Estimates for ideal, clean interfaces

{"formula": "fluorite CaF2(111) on top of cubic SnTe(100)", "xc": "surrogate r²SCAN+rVV10", "work of separation W_sep [J/m²]": 0.25}